Neural-network predictions (not simulated directly):

[ML-r2SCAN+rVV10] rhenium trioxide-type ReO3(110)–Tl(0001) interface (remark: this method failed a lab check): reversible work per unit area to separate the interface into two free surfaces = 0.74 J m⁻²